formula & functional & Ec − EF at the interface [eV] \\
\hline
MgF2(110) (rutile type) with a Sn(100) overlayer & ML-r2SCAN+rVV10 with HSE06 band edges & 2.6 \\